Approximate values from a learned model.

Crystal  Symmetry  Case  Method  Remark  Result
monolayer BiOCl on Ru(10-10)  -  -  ML-r2SCAN+rVV10 with HSE06 band edges  this method failed a lab check  barrier height Φ<sub>Bn</sub> -0.3 eV
Zr (zirconium)  P6<sub>3</sub>/mmc, No. 194  dilute Mo impurity  ML-r²SCAN  -  ΔH<sub>sol</sub> (elemental solute reference) 1.2 eV
TiHfBa<sub>4</sub>Se<sub>4</sub>S<sub>4</sub>  Cmmm, No. 65  -  ML-HSEsol  -  predicted band gap 1.0 eV
Mo<sub>3</sub>Y<sub>5</sub>  Pmm2, No. 25  -  ML-r²SCAN  -  heat of formation 0.1 eV/atom